Estimates from a network trained on simulations (not first-principles results)

Calculations on Ba2SrYS4 in P2/m with ML-r²SCAN+rVV10 yield a predicted electronic band gap of 0.00 eV.
With ML-HSE06 on a learned potential's paths, we obtain for migration of the H vacancy in orthorhombic Rb7H5Se in Cmcm, no. 63 (ion charge: 2, path: the easiest) a migration energy ΔEm of 0.71 eV.
With ML-RPBE, we obtain for a trigonal Mn2Ta3Cd2C4(01-11) slab in P-3m1, no. 164 a ΔE_H (RPBE) of -0.40 eV.
Calculations on monoclinic KCu3In6GeTe13 in P2_1/c, no. 14 with ML-r²SCAN+rVV10 yield a bulk modulus K of 26.1 GPa.
Calculations on Im-3m Mo(111) on Cmc21 Ca3Ti2O7(100) with ML-r²SCAN+rVV10 with HSE06 band edges (remark: this method failed a lab check) yield an Ec − EF at the interface of 0.32 eV.
With ML-r²SCAN with HSE06 band edges, we obtain for MgRh deposited on diamond(111) (remark: this method failed a lab check) an Ec − EF at the interface of 4.26 eV.
Calculations on Ba3Mg11NbSi3N15 in P21 (temperature: 300) with ML-r²SCAN yield an isotopically pure average lattice thermal conductivity at 300 K (r2SCAN, BTE) of 4.6 W/(m·K).
Calculations on amorphous Mg58Si37Al5 oxide with ML-r²SCAN (remark: a learned potential made the glass) yield an energy of formation of -2.93 eV atom⁻¹.
With ML-HSE, we obtain for hexagonal LiPrSn in P-62m, no. 189 (remark: 4f levels left out) a predicted electronic band gap of 0.00 eV.
With ML-r²SCAN, we obtain for a tetragonal ZrPdIn5(102) slab in P4/mmm, no. 123 a γ_surf of 0.68 J/m2.
With ML-r²SCAN, we obtain for amorphous SiO2/HfO2 with a mixed-oxide dipole layer (75% Rb, 25% Ce) (remark: a learned potential made the glass; this method failed a lab check; the HfO2 is largely crystalline) a ΔVT of -1.559 V.
Calculations on orthorhombic Th2AgZr3 in Pmm2, no. 25 with ML-r²SCAN+rVV10 yield a heat of formation of 0.02 eV atom⁻¹.
Calculations on amorphous Ge50Al34Y16 oxide with ML-r²SCAN (remark: a learned potential made the glass) yield a predicted electronic gap counting tail states of 3.83 eV.
Calculations on Al0.6875Ga0.3125As/Si0.5Ge0.375Sn0.125 on GaAs(001) with ML-HSE06+SOC (remark: this method failed a lab check) yield a conduction band offset of the second layer with respect to the first layer of -0.27 eV.
Calculations on amorphous As76In18Ti6 oxide with ML-r²SCAN+rVV10 (remark: a learned potential made the glass) yield a formation energy E_f of -1.68 eV atom⁻¹.
With ML-r²SCAN with HSE06 band edges, we obtain for RhAs deposited on 6H-SiC(0001) (remark: this method failed a lab check) an Ec − EF at the interface of 1.12 eV.